{"compound": "RuC4O4Br2", "space_group": "C2/c, no. 15", "method": "ML-DFT-r2SCAN", "E_g (r2SCAN, no SOC) [eV]": 2.89}
{"compound": "Cr7PICl16F7", "space_group": "P1, no. 1", "method": "ML-DFT-r2SCAN", "E_g (r2SCAN, no SOC) [eV]": 0.71}
{"compound": "ordered GeTe1.5S0.5", "space_group": "Cm, no. 8", "method": "ML-DFT-r2SCAN", "E_g (r2SCAN, no SOC) [eV]": 0.29}
{"compound": "ordered Cs1.5K4.5InN2Cl3", "space_group": "C2/m, no. 12", "method": "ML-DFT-r2SCAN", "E_g (r2SCAN, no SOC) [eV]": 1.26}
{"compound": "SrSbCl7", "space_group": "P-1, no. 2", "method": "ML-DFT-r2SCAN", "E_g (r2SCAN, no SOC) [eV]": 1.90}
{"compound": "PaP2HS5", "space_group": "Pmmm, no. 47", "method": "ML-DFT-r2SCAN", "E_g (r2SCAN, no SOC) [eV]": 1.05}
{"compound": "BaSrGe", "space_group": "Pnma", "method": "ML-DFT-r2SCAN", "E_g (r2SCAN, no SOC) [eV]": 0.37}
{"compound": "MgSe (magnesium selenide)", "space_group": "Fm-3m, no. 225", "method": "ML-DFT-r2SCAN", "E_g (r2SCAN, no SOC) [eV]": 2.38}
{"compound": "KGaS3", "space_group": "P1, no. 1", "method": "ML-DFT-r2SCAN", "E_g (r2SCAN, no SOC) [eV]": 2.79}
{"compound": "KPOCl4", "space_group": "C2", "method": "ML-DFT-r2SCAN", "E_g (r2SCAN, no SOC) [eV]": 4.08}
{"compound": "AcAsO3", "space_group": "P21/m, no. 11", "method": "ML-DFT-r2SCAN", "E_g (r2SCAN, no SOC) [eV]": 3.55}
{"compound": "GdBN2", "space_group": "P-1, no. 2", "method": "ML-DFT-r2SCAN", "E_g (r2SCAN, no SOC) [eV]": 2.54}
{"compound": "Rb2Cr2O7 (rubidium dichromate)", "space_group": "C2/c, no. 15", "method": "ML-DFT-r2SCAN", "E_g (r2SCAN, no SOC) [eV]": 3.06}
{"compound": "BiRhO3", "space_group": "C2/m, no. 12", "method": "ML-DFT-r2SCAN", "E_g (r2SCAN, no SOC) [eV]": 0.64}
{"compound": "C5H16Cu2O11S2U", "space_group": "P-1", "method": "ML-DFT-r2SCAN", "E_g (r2SCAN, no SOC) [eV]": 1.58}
{"compound": "Sc2Te3 (scandium(III) telluride)", "space_group": "R-3c, no. 167", "method": "ML-DFT-r2SCAN", "E_g (r2SCAN, no SOC) [eV]": 0.68}